Estimates, from a fitted model

# ML-estimated direct bandgap [eV]; ML-estimated Debye temperature [K]; ML-estimated Young's modulus [gigapascals]; ML-estimated energy gap [eV]
Na2SbI5 (space group R-3m, No. 166): 2.07 128 17.2 1.88
TlCdP3S6: 2.58 193 31.9 2.30
CoBiW2O8: 2.43 334 130 2.38
Zn0.9Hg0.1S: 3.10 308 82 2.86
HfCdO3: 4.49 389 182 4.22
Na5Pr2FeS7: 1.75 283 53 1.67
ZnS0.08Se0.92: 2.66 277 77 2.65
GeB12: 2.22 1034 382 1.90
SrHoCuS3: 2.66 287 85 2.51
Sm3Cd3P5: 1.19 281 95 1.00
Zr4CaCu3O12: 2.42 570 234 2.10
Mn0.1Cd0.9O: 1.65 330 117 2.34
Al1.49Ga0.51O3: 7.35 811 327 7.21
Li3NbSe4: 2.91 169 17.1 2.66
Sb3Si3Pd: 0.89 274 81 0.72
K2ScI5: 2.94 123 16.5 2.77
PrCuO3: 1.02 431 186 0.56
As4Si4Fe: 1.01 443 157 0.91
Cs2AgBiBr3.3I2.7: 2.28 126 22.0 2.10
NaGeAs: 1.08 282 56 0.89
S0.4SnTe0.6: 0.43 189 44.7 0.52
Sr2HN: 2.46 324 77 1.88
Zn0.69Ni0.31O: 3.69 508 181 3.48
ZnPrCuS3: 2.25 302 87 2.09
NiAl2Te4: 0.93 189 44.5 0.86
SeO12: 3.90 205 15.4 3.62
K4Te2Cl10O (space group I4/mmm, No. 139): 3.53 171 18.6 2.61
RbEu0.4Gd0.6O2: 2.88 305 101 3.51
SBiRh: 0.83 296 158 0.48
Cd3Ag2Pt2Se8: 1.08 173 45.5 1.02
HgMoWS5: 1.36 210 56 1.29
Cd9Ag6Sn8S26: 1.95 205 45.5 1.77